LaMoSbO6 (Pnna) was studied in ML-r2SCAN and HSE06, where its ion-clamped dielectric constant equals 4.15.